Surrogate-model predictions

- monoclinic HfO2 (P2_1/c), substitutional yttrium on the hafnium site next to substitutional beryllium on the hafnium site (Y_Hf–Be_Hf): ML-HSE06 association energy ((Be_Hf-Y_Hf)[−] formed from Be_Hf[0] + Y_Hf[−], energy released on pairing) 0.97 eV
- monoclinic Ga2O3, substitutional molybdenum on the gallium site next to substitutional cadmium on the gallium site (Mo_Ga–Cd_Ga): surrogate HSE06 (remark: shallow levels aren't counted) charge-state transition level (0/+) referenced to the VBM 2.46 eV
- alpha-quartz SiO2 (P3_221), copper in an interstitial position next to beryllium in an interstitial position (Cu_i–Be_i): ML-predicted HSE06 association energy ((Be_i-Cu_i)[+] formed from Be_i[0] + Cu_i[+], energy released on pairing) 2.07 eV
- zincblende AlAs (F-43m), fluorine in an interstitial position next to substitutional chlorine on the arsenic site (F_i–Cl_As): estimated HSE06 association energy ((Cl_As-F_i)[−] formed from Cl_As[0] + F_i[−], energy released on pairing) 0.61 eV